Neural-network predictions for known or invented materials (not calculations).

Fe<sub>3</sub>PdSeF<sub>10</sub> [P3, #143]; ML-r²SCAN+U; largest atomic magnetic moment: 3.9 μ_B
Ga<sub>3</sub>Ir<sub>8</sub>Rh<sub>3</sub>Au<sub>10</sub> [P4/mmm, #123]; ML-r²SCAN; average sound velocity: 1.98 km s⁻¹
Ra<sub>2</sub>CaMgBi<sub>2</sub>F<sub>14</sub> [C2/c, #15]; ML-r²SCAN shifted to the HSE06 gap; η<sub>max</sub> of an ideal 0.5 μm thick solar cell (direct transitions only): 0.0 %
Cd<sub>2</sub>Tl<sub>2</sub>PtSn<sub>2</sub>Te<sub>9</sub> [P4<sub>2</sub>/mcm, #132]; ML-r²SCAN+rVV10; cohesive energy (E<sub>coh</sub>): 2.93 eV per atom
Mg<sub>6</sub>Zn<sub>3</sub>Cu<sub>7</sub>AgAu<sub>6</sub> [P-4m2, #115]; ML-r²SCAN; DOS at the Fermi level (SOC included): 0.275 per eV per atom
Y<sub>2</sub>Hf<sub>6</sub>Al<sub>9</sub>GaSi<sub>2</sub>Rh<sub>8</sub> [P4/mbm, #127]; ML-r²SCAN; plasma frequency along the direction where it is highest: 3.69 eV
Rb<sub>3</sub>AcSc<sub>2</sub>S<sub>6</sub> [C2/m, #12]; ML-r²SCAN+rVV10; electron DOS effective mass: 1.55 m_e
La<sub>4</sub>Au [I4/mmm, #139]; ML-r²SCAN; ε<sub>2</sub>^inter(3 eV): 8.4